# Neural-network predictions for known or invented materials

P-4m2 InGaAs2(001) [zincblende (100)] on P-4m2 CdZnTe2(100) [zincblende (110)] | ML-r2SCAN+rVV10 with HSE06 band edges | valence-band edge of the film above that of the substrate: 0.33 eV
AlAs/Ga$_{0.375}$Al$_{0.625}$As heterojunction, (001) orientation, at the in-plane lattice constant of Al$_{0.4375}$Ga$_{0.5625}$As | ML-HSE06 with spin–orbit coupling (remark: this method failed a lab check) | valence-band edge of the first layer above that of the second layer: -0.23 eV
monoclinic F1 O1 Sb1 [P2$_{1}$/c] | ML-r²SCAN | isotopically pure average lattice thermal conductivity at 300 K (r2SCAN, BTE): 2.01 W m⁻¹ K⁻¹
V$_{2}$C(111) (ζ-Fe2N type) with an AgMg(110) overlayer | ML-r2SCAN+rVV10 (remark: this method failed a lab check) | ideal work of separation: 2.34 J m⁻²